| Formula | Space group | Case | Method | Remark | Result |
|---|---|---|---|---|---|
| amorphous Mg36W34Si30 oxynitride with 30% N | - | - | ML-r2SCAN+rVV10 | a learned potential made the glass | volumetric mass density 4.99 g/cm3 |
| LiAs$_3$O$_8$ | P2$_1$/c | - | ML-r2SCAN+rVV10 | - | predicted E$_g$ 1.89 eV |
| a-Si–Pb–O (29.3 at.% Si, 6 at.% Pb and 64.7 at.% O) | - | - | ML-r2SCAN+rVV10 | a learned potential made the glass | volumetric mass density 3.29 g/cm3 |
| cobalt chromium germanide (Co$_3$CrGe$_4$) | Pm | - | ML-DFT (r2SCAN) | - | predicted E$_g$ 0.00 eV |
| La$_4$VZn$_2$PO$_{12}$ | P6$_3$/m | - | ML-r2SCANh | without LO-TO splitting | ω$_{max}$(Γ) 889 cm^-1 |
| sodium bismuth neptunium selenide (Na$_2$BiNpSe$_4$) | P2/m | - | ML-r2SCAN+rVV10 | - | bulk modulus 41.7 GPa |
| film of delafossite PtCoO$_2$(0001) on tetragonal SnO$_2$(100) | - | - | ML-r2SCAN+rVV10 with HSE06 band edges | this method failed a lab check | φ$_{Bn}$ 0.32 eV |
| In | I4/mmm | dilute P solute | ML-DFT (r2SCAN) | - | heat of solution with respect to the pure elemental solute 0.86 eV |
| BaCaSn | Pnma | neutral Ca vacancy, Ca-rich | ML-DFT (r2SCAN) | - | formation enthalpy 2.38 eV |
| PdZn$_3$ intermetallic | Pm-3m | - | ML-DFT-PBEsol | - | shear modulus G 39.5 GPa |
| a-La–Zr–Mg–Ti–O (15.1 at.% La, 11.6 at.% Zr, 8.5 at.% Mg, 3.5 at.% Ti and 61.3 at.% O) | - | - | ML-r2SCAN+rVV10 | a learned potential made the glass | formation energy relative to the pure elements -3.54 eV per atom |
| Na/AlGaN$_2$(000-1) Schottky junction | - | - | ML-DFT (r2SCAN) | - | specific interface energy γ$_i$ 1.60 J m-2 |
| copper indium aluminum telluride (Cu$_2$InAlTe$_4$) | I-4 | Si dopant on an Al site (Si$_{\mathrm{Al}}$) | ML-r2SCAN+rVV10 with HSE06 band edges | further charges may be stable | acceptor level (-1/0) above E$_v$ 1.23 eV |
| ordered Hg$_{0.5}$Cd$_{0.5}$Se | Cm | at a temperature of 300 K | ML-DFT (r2SCAN) | - | lattice thermal conductivity κ$_l$ in the absence of isotopic disorder 0.69 W/m·K |
| K$_2$LiN$_5$O$_6$ | C2 | - | ML-hybrid DFT (HSE06) | - | predicted E$_g$ 3.85 eV |
| rubidium actinium rhenium nitride (Rb$_2$AcReN$_4$) | Pmn2$_1$ | - | ML-DFT (r2SCAN) | - | isotope-pure κ$_{ph}$ at T = 300 K, averaged over directions (BTE, r2SCAN) 1.36 W/m·K |
| 1L WSi$_2$N$_4$ contacted by W(100) | - | - | ML-r2SCAN+rVV10 | - | ideal work of separation (unrelaxed) 1.07 J m-2 |
| In$_2$B$_2$TeO$_7$ | P-1 | - | ML-DFT (r2SCAN) | without LO-TO splitting | ω$_{max}$(Γ) 1392 cm^-1 |
| SnSiS$_3$ | P2$_1$/c | at a temperature of 300 K | ML-r2SCAN+rVV10 | - | lattice thermal conductivity κ$_l$ in the absence of isotopic disorder 1.04 W/m·K |
| potassium yttrium selenide (KYSe$_2$) | R-3m | at a temperature of 300 K | ML-r2SCAN+rVV10 | - | lattice thermal conductivity κ$_l$ in the absence of isotopic disorder 4.9 W/m·K |
| tin molybdenum oxide (Sn$_2$MoO$_5$) | P2$_1$/c | (100) slab, from the bulk band edges | ML-hybrid DFT (HSE06) | - | ionization potential 6.24 eV |
| lithium platinum iodide (Li$_2$PtI$_6$) | R-3 | - | ML-DD-RSH-CAM with spin-orbit coupling | - | predicted E$_g$ 2.11 eV |
| Hf$_3$Co$_2$NiAl$_3$ intermetallic | P-62m | - | ML-DFT (r2SCAN) | - | predicted E$_g$ 0.00 eV |
| Li$_2$Ta$_5$Ru$_3$Ir$_3$Al$_2$Ga$_3$ | Imm2 | - | ML-DFT (r2SCAN) | - | shear modulus G 107 GPa |
| a-FeH (atomic ratio Fe:H = 82:18) | - | - | ML-DFT (r2SCAN) | a learned potential made the glass | volumetric mass density 7.25 g/cm3 |
| Al0.5Ga0.5Sb/InP on InP(001) | - | - | ML-HSE06 with spin–orbit coupling | this method failed a lab check | ΔE$_c$ (second layer relative to the first layer) -0.58 eV |
| a-GeTeS (atomic ratio Ge:Te:S = 42:48:10) | - | - | ML-r2SCAN with HSE06's shift | a learned potential made the glass; this method failed a lab check | predicted Tauc optical gap 0.46 eV |
| potassium ytterbium selenide (KYbSe$_2$) | P6$_3$/mmc | - | ML-r2SCAN+rVV10 | - | shear modulus G 23.0 GPa |
| SB$_2$O$_6$ | Pmn2$_1$ | (010) slab | ML-DFT (r2SCAN) | - | ionization potential 8.89 eV |
| CrBiSbO$_6$ | P-31c | - | ML-r2SCAN+U | - | bulk modulus 157 GPa |
| AlS | R3m | interstitial Br | an ML model of the study of a defect (r2SCAN+rVV10, against HSE06's band edges) | further charges may be stable | formation energy of the defect with the Fermi level at mid-gap, under growth conditions that favour it 1.79 eV |
| beryllium selenide (BeSe) | F-43m | - | ML-DD-r2SCANH | - | predicted E$_g$ 4.09 eV |